Calculated results with some random noise added

monoclinic HfO2 (P21/c), complex of the V_O defect and F on the O sublattice at nearest-neighbour separation by approximate HSE06 → reaction energy gain for F_O(+1) + v_O(0) → F_O–v_O(+1) -0.53 eV
4H-SiC, B_C substitution next to B on the Si site by approximate HSE06 → E_B (neutral) 2.33 eV
α-Al2O3 (R-3c), Zn_Al-Cu_i pair by approximate HSE06 (remark: Zn_Al–Cu_i can rearrange into a lower defect) → binding energy (positive if they attract) (between neutral defects) 7.4 eV